Estimates, from a fitted model

# ML-estimated band gap [eV]; ML-estimated compression modulus [GPa]; ML-estimated formation enthalpy [eV/atom]
GeSb$_2$S$_4$ = 1.60 27 -0.31
AgCo2O2 (Pnma) = 1.43 130 -0.87
ZnIn$_2$Se$_{2.47}$Te$_{1.53}$ = 1.68 35 -0.62
Cs1.92Tl0.08AgSbCl6 = 2.70 25 -1.47
As$_2$Cs$_2$PdS$_6$ = 1.69 15 -0.67
CuAl$_{0.99}$Ga$_{0.01}$Br$_4$ = 4.30 16 -1.14
AsSe$_{0.05}$S$_{0.95}$I = 1.95 15 -0.19
Ga3SbSe3 = 1.34 43 -0.63
Ba$_3$MgPtO$_{4.8}$S$_{1.2}$ = 2.09 80 -2.43
Tb$_{0.75}$Nd$_{0.25}$CoO$_3$ = 1.26 200 -2.63
Eu$_{0.5}$Fe$_{1.5}$Se$_3$ = 0.34 38 -0.73
CdLiAs = 0.60 52 -0.55
NaO9V3Zn = 2.63 49 -2.29
Tl$_7$Si$_2$Sb$_3$As$_6$Se$_{24}$ = 1.29 21 -0.28
KSn$_2$P$_3$ = 1.35 35 -0.31
Fe1.92Co0.08O3 = 2.11 210 -1.69